Estimated by a model fitted to DFT

With ML-predicted hybrid DFT (HSE06), we obtain for the Re_Hf-La_Hf complex in monoclinic hafnium oxide an association energy (energy cost of separating the pair) for La_Hf¹⁻ + Re_Hf¹⁺ -> (La_Hf–Re_Hf)⁰ of 0.42 eV. Calculations on the V_W-Si_W complex in 2H-tungsten diselenide with ML-predicted hybrid DFT (HSE06) yield an association energy (energy cost of separating the pair) for Si_W⁰ + V_W⁰ -> (Si_W–V_W)⁰ of 0.82 eV.